Throughout this document, values are a machine-learned model's estimates of what the named functional would produce, not calculations or measurements. Some random noise has been added.

For the complex formed by a Ta-on-Zr substitution and interstitial S (Ta$_\text{Zr}$–S$_\text{i}$) in monoclinic zirconia (P2$_1$/c, #14), surrogate HSE gives the complex binding energy for neutral pair from neutral constituents (isolated defects minus complex) as 3.2 eV.
Density functional theory with surrogate HSE puts the binding energy (positive if they attract) (between neutral defects) for the (W$_{i}$–Au$_{i}$) defect complex in wurtzite aluminum nitride at 3.13 eV.
We report the surrogate HSE E_bind for neutral defects (positive if bound) for interstitial Pd next to interstitial Zr in zinc-blende ZnSe (F-43m) as about 1.5 eV.
For reference, the surrogate HSE binding energy (positive if they attract) (between neutral defects) for substitutional fluorine on the oxygen site complexed with a niobium interstitial (F_O–Nbᵢ) in monoclinic ZrO₂ is 0.0 eV.
This section concerns an Al–Mn defect pair (Al_{Ga}–Mn_{i}) in 3C-GaP, whose E_bind for neutral pair from neutral constituents (energy cost of separating the pair) in surrogate HSE is 0.9 eV.
The surrogate HSE result for the binding energy (energy released on pairing) for neutral defects of a niobium-on-copper substitution neighboring an interstitial palladium atom in cuprite Cu2O is 2.7 eV.
